Rough figures, taken from calculations and perturbed at random

Within approximate HSE06, substitutional F on the C site and a single P atom replacing Si on neighbouring sites in 4H-SiC is found to have a ε(+1/0) above the valence band maximum of 1.8 eV.